Estimated by a model fitted to DFT

According to ML-HSE06, As on In's site next to a vacancy of P in zinc-blende InP [F-43m] has an E_bind for neutral pair from neutral constituents (isolated defects minus complex) of 1.36 eV.

According to ML-estimated HSE06, a defect pair of S substituting for O and Fe substituting for Mg in magnesium monoxide (MgO) (remark: shallow levels aren't counted) has a charge-state transition level (-/2-) referenced to the VBM of 6.39 eV.

At the ML-predicted HSE06 level, a defect pair of H at an interstitial site and Fe at an interstitial site in β-trisilicon tetranitride [P63/m] shows an E_bind for neutral pair from neutral constituents (isolated defects minus complex) of 2.2 eV.

According to ML-estimated HSE06, a defect pair of Sr substituting for Ga and B substituting for Ga in gallium mononitride (GaN) has an E_bind for Fermi energy at mid-gap (isolated defects minus complex) of 0.61 eV.